Calculated results with some random noise added

Calculations on S on a lattice site (S_Si) in silicon with approximate hybrid DFT (HSE06) yield a (2+/1+) double donor level below the conduction band of 0.47 eV. With approximate hybrid DFT (HSE06), we obtain for the Si–vacancy complex (Si_Al–v_La) in rhombohedral perovskite lanthanum aluminum oxide a (1-/2-) double acceptor level above the valence band of 0.14 eV. Calculations on diffusion of Ti-site Mg via Ti vacancies in tetragonal titania (I4_1/amd, #141) (anatase, net charge -6) with approximate DFT (r2SCAN) (remark: The guest and the vacancy have formal charges of one sign, so they may repel, and be kept together only by the definition) yield a migration barrier height along [0 1 0] of 1.77 eV. With approximate DFT (r2SCAN), we obtain for diffusion of Ga-site Zr via Ga vacancies in gallium(III) nitride (doubly negative) an E_mig for 3D diffusion of 2.6 eV. With approximate DFT (r2SCAN), we obtain for Si migration by the interstitial mechanism in BeO (P63mc) (wurtzite, charge 0) (remark: The test that the top is a first-order saddle didn't settle) a migration energy barrier Em parallel to the (0 0 1) plane of 0.57 eV. Calculations on an oxygen divacancy (v_O–v_O) in cubic yttrium(III) oxide (Ia-3, #206) with approximate hybrid DFT (HSE06) yield a (0/1-) acceptor level above the valence band of 4.88 eV. Calculations on Al on B's site next to O on N's site in h-BN (P63/mmc) with approximate hybrid DFT (HSE06) yield a (0/1-) acceptor level above the valence band of 3.76 eV. Calculations on H in an interstitial position (H_i) in 2H-tungsten diselenide (P6_3/mmc, #194) with approximate hybrid DFT (HSE06) yield a (1+/0) donor level above the valence band of 0.83 eV. With approximate hybrid DFT (HSE06), we obtain for a lanthanum–oxygen divacancy (v_La–v_O) in hexagonal lanthanum(III) oxide a binding energy (positive if bound) for v_La′′′ + v_O× → (v_La–v_O)′′′ of 0.1 eV. With approximate hybrid DFT (HSE06), we obtain for the O–Si complex (O_As–Si_Ga) in gallium(III) arsenide a binding energy (positive if bound) for O_As• + Si_Ga• → (O_As–Si_Ga)•• of 0.16 eV. Calculations on the O–vacancy complex (O_N–v_N) in sinoite (disilicon dinitride oxide) with approximate hybrid DFT (HSE06) (remark: v_N can rearrange into a lower defect) yield a binding energy (positive if bound) for O_N′ + v_N′ → (O_N–v_N)′′ of 0.54 eV. With approximate hybrid DFT (HSE06), we obtain for In on Sn's site next to In on Sn's site in rutile SnO2 (P42/mnm) a (1-/2-) double acceptor level above the valence band of 1.23 eV.